Surrogate-model predictions (not calculations)

1. trigonal NiCd11O24 [P-3]: ML-hybrid DFT (HSE06) predicted VBM–CBM gap 2.52 eV
2. orthorhombic CuMg2BS4 (010) [Pmn2_1]: ML-DFT (r2SCAN) ionisation energy 5.46 eV
3. monoclinic BaHfTeO5F2 [P2_1/c], hafnium on the tellurium site (Hf_Te): ML-r²SCAN with HSE06 band edges (remark: further charges may be stable) (1+/0) CTL above the VBM 1.17 eV
4. AgMgVO4 [Pnma]: ML-r²SCAN+U and HSE06 static dielectric constant κ 11.3
5. Bi2Se3O10(11-1) [C2/c]/ScVO4(110) [I4_1/amd] junction: ML-r²SCAN+rVV10 with HSE06 band edges valence band step from ScVO4 to Bi2Se3O10 0.54 eV
6. tetragonal Li5PbSe (102) [P4/mmm]: ML-DFT (r2SCAN) surface energy γ 0.45 J m⁻²
7. orthorhombic Zr2Si3 (110) [Fmmm]: ML-RPBE E_ad of H using RPBE -0.24 eV
8. amorphous Al2O3 with a crystalline RuZr overlayer, interfacial oxygen 7 nm⁻²: ML-DFT (r2SCAN) (remark: a learned potential made the glass; this method failed a lab check) metal gate effective work function 3.98 eV
9. TiS2–ML WSSe (S side down) interface: ML-r²SCAN+rVV10 with HSE06 band edges (remark: this method failed a lab check) Schottky barrier Φ_n 1.69 eV
10. Mo2FeNi6 [C2/m]: ML-DFT (r2SCAN) ω_p 2.69 eV
11. GaAs1−xPx (x = 0.0625)–Si heterointerface (substrate: Ge(110)): ML-HSE06+SOC (remark: this method failed a lab check) conduction band step from GaAs0.9375P0.0625 to Si -0.42 eV
12. non-crystalline GaCaAlON (32.4 at.% Ga, 9.1 at.% Ca, 9.1 at.% Al, 5.4 at.% O and 44 at.% N): ML-r²SCAN+rVV10 (remark: a learned potential made the glass) elastic modulus 132 GPa